amorphous Si25Ge21Te40Se14 by ML-r2SCAN+D3 (remark: a learned potential made the glass) → formation energy -0.01 eV/atom
amorphous Y86Si14 oxide by ML-r²SCAN (remark: a learned potential made the glass) → formation energy -3.47 eV/atom
amorphous 73SiO2·27SrO by ML-r²SCAN (remark: a learned potential made the glass) → formation energy -3.03 eV/atom
amorphous F16Ge15Se69 by ML-r2SCAN+D3 (remark: a learned potential made the glass) → formation energy -0.28 eV/atom
amorphous 33.1Al2O3·24.4La2O3·42.5SiO2 by ML-r²SCAN (remark: a learned potential made the glass) → formation energy -3.30 eV/atom
amorphous 59.2SiO2·21.1Ta2O5·19.7Sc2O3 by ML-r²SCAN (remark: a learned potential made the glass) → formation energy -3.11 eV/atom
amorphous Ge17Si8Se75 by ML-r2SCAN+D3 (remark: a learned potential made the glass) → formation energy -0.17 eV/atom
amorphous Al55Si29Y16 oxide by ML-r²SCAN (remark: a learned potential made the glass) → formation energy -3.18 eV/atom
amorphous 78MgO·22La2O3 by ML-r²SCAN (remark: a learned potential made the glass) → formation energy -3.02 eV/atom
amorphous Ge11Si3Sb26Se60 by ML-r2SCAN+D3 (remark: a learned potential made the glass) → formation energy -0.19 eV/atom
amorphous 28.6Al2O3·57.1SiO2·14.3La2O3 by ML-r²SCAN (remark: a learned potential made the glass) → formation energy -3.18 eV/atom
amorphous 90.5SiO2·5.3Y2O3·4.2TiO2 by ML-r²SCAN (remark: a learned potential made the glass) → formation energy -3.01 eV/atom
amorphous 46.1SiO2·21.2Sc2O3·32.7MgO by ML-r²SCAN (remark: a learned potential made the glass) → formation energy -3.20 eV/atom
amorphous 77Al2O3·23Ta2O5 by ML-r²SCAN (remark: a learned potential made the glass) → formation energy -3.07 eV/atom
amorphous Ga11As15S74 by ML-r2SCAN+D3 (remark: a learned potential made the glass) → formation energy -0.13 eV/atom
amorphous Si0.85Sr0.15O0.925N0.617 by ML-r²SCAN (remark: a learned potential made the glass) → formation energy -2.16 eV/atom
amorphous Ge0.64Ti0.31Al0.05O1.747N0.152 by ML-r²SCAN (remark: a learned potential made the glass) → formation energy -2.29 eV/atom
amorphous Al0.52Si0.44Ti0.04O0.925N0.543 by ML-r²SCAN (remark: a learned potential made the glass) → formation energy -2.27 eV/atom
amorphous Sn35Sb9Se56 by ML-r2SCAN+D3 (remark: a learned potential made the glass) → formation energy -0.29 eV/atom
amorphous 52.1SiO2·35.4MgO·4.2Sc2O3·8.3TiO2 by ML-r²SCAN (remark: a learned potential made the glass) → formation energy -3.00 eV/atom
amorphous Ge28As15Te57 by ML-r2SCAN+D3 (remark: a learned potential made the glass) → formation energy 0.08 eV/atom
amorphous Si41In35Ti13Er11 oxide by ML-r²SCAN (remark: a learned potential made the glass) → formation energy -2.76 eV/atom
amorphous Si0.72Mg0.28O1.167N0.369 by ML-r²SCAN (remark: a learned potential made the glass) → formation energy -2.41 eV/atom
amorphous Si5Sb16Te79 by ML-r2SCAN+D3 (remark: a learned potential made the glass) → formation energy 0.06 eV/atom
amorphous Si27As26Se17S30 by ML-r2SCAN+D3 (remark: a learned potential made the glass) → formation energy -0.31 eV/atom
amorphous As37Se49Te14 by ML-r2SCAN+D3 (remark: a learned potential made the glass) → formation energy 0.01 eV/atom
amorphous 61.8SrO·33.5SiO2·4.7Sc2O3 by ML-r²SCAN (remark: a learned potential made the glass) → formation energy -3.23 eV/atom
amorphous Ga2Si10Se88 by ML-r2SCAN+D3 (remark: a learned potential made the glass) → formation energy -0.08 eV/atom
amorphous Se87Al7Ti6 oxynitride with 9% N by ML-r²SCAN (remark: a learned potential made the glass) → formation energy -1.56 eV/atom
amorphous Si52Al29Ti19 oxide by ML-r²SCAN (remark: a learned potential made the glass) → formation energy -2.99 eV/atom
amorphous Ge63Ti37 oxide by ML-r²SCAN (remark: a learned potential made the glass) → formation energy -2.43 eV/atom
amorphous Ge30Sb11Se59 by ML-r2SCAN+D3 (remark: a learned potential made the glass) → formation energy -0.17 eV/atom